Values estimated by a neural network for real and hypothetical materials (not first-principles results)

We ran ML-r2SCAN on As and Ti on each other's sites in Ti3AsN in I4/mcm (charge: 0) and found that its site-exchange energy for two neighboring atoms is 5.82 eV.